A fitted model's guesses for materials that may not exist (not calculations)

When MgIrCoCu (space group Pmmm) is calculated with ML-DFT-r2SCAN, the Poisson ratio is 0.317. We ran ML-DFT-r2SCAN on Zn4Te3S (space group P2/m) and found that its Poisson ratio is 0.300. We ran ML-DFT-r2SCAN on La2Mg4AlGe3 (space group P-4m2, No. 115) and found that its Poisson ratio is 0.253. We ran ML-DFT-r2SCAN on Tl2HfF6 (space group P-62m, No. 189) and found that its Poisson ratio is 0.348.